Surrogate-model predictions

ML-estimated HSE06 predicts that a nearest-neighbor pair of a Si_La substitution and silicon substituting for lanthanum in hexagonal La2O3 has a binding energy when E_F lies at the conduction band's bottom of 0.65 eV.